Output of a DFT surrogate for known or invented materials

Calculations on Li3Am2Tl3C7O23 (P-1) with ML-DFT-r2SCAN yield a 12 component of the elastic stiffness tensor in Voigt notation of 36 GPa.

Calculations on Ca2ZnSi2Ge2Pt (Cmcm, no. 63) with ML-DFT-r2SCAN yield a 12 component of the elastic stiffness tensor in Voigt notation of 50 GPa.

With ML-r2SCAN+U, we obtain for MgMnBi(PO4)3 (Cc, no. 9) a 12 component of the elastic stiffness tensor in Voigt notation of 74 GPa.

With ML-DFT-r2SCAN, we obtain for SnPb2 (I4/mcm, no. 140) a 12 component of the elastic stiffness tensor in Voigt notation of 36 GPa.

With ML-DFT-r2SCAN, we obtain for Y5Al2Sb (I4/mcm, no. 140) a 12 component of the elastic stiffness tensor in Voigt notation of 27 GPa.

Calculations on YScCo2Ag (Imm2, no. 44) with ML-DFT-r2SCAN yield a 12 component of the elastic stiffness tensor in Voigt notation of 71 GPa.

Calculations on Sr2PdAgP2 (P-6m2) with ML-DFT-r2SCAN yield a 12 component of the elastic stiffness tensor in Voigt notation of 74 GPa.

With ML-DFT-r2SCAN, we obtain for CaPdPtSb2 (I-4m2) a 12 component of the elastic stiffness tensor in Voigt notation of 59 GPa.

Calculations on Ga8Sn3Te17 (Pm, no. 6) with ML-r2SCAN+rVV10 yield a 12 component of the elastic stiffness tensor in Voigt notation of 13 GPa.

Calculations on Y4Ru2Pd (R-3m, no. 166) with ML-DFT-r2SCAN yield a 12 component of the elastic stiffness tensor in Voigt notation of 71 GPa.

Calculations on Th8Bi3Sb3 (C2) with ML-r2SCAN+rVV10 yield a 12 component of the elastic stiffness tensor in Voigt notation of 56 GPa.

Calculations on CaGaSO4 (P4122, no. 91) with ML-r2SCAN+U yield a 12 component of the elastic stiffness tensor in Voigt notation of 55 GPa.

With ML-DFT-r2SCAN, we obtain for VZn15Ga9Sb4 (P1, no. 1) a 12 component of the elastic stiffness tensor in Voigt notation of 45 GPa.

With ML-DFT-r2SCAN, we obtain for Ti2In3Cu3 (R32, no. 155) a 12 component of the elastic stiffness tensor in Voigt notation of 78 GPa.

Calculations on Ti4GaC2Ag (P-6m2, no. 187) with ML-DFT-r2SCAN yield a 12 component of the elastic stiffness tensor in Voigt notation of 83 GPa.

With ML-DFT-r2SCAN, we obtain for CaPd4Ge4 (Fmmm, no. 69) a 12 component of the elastic stiffness tensor in Voigt notation of 73 GPa.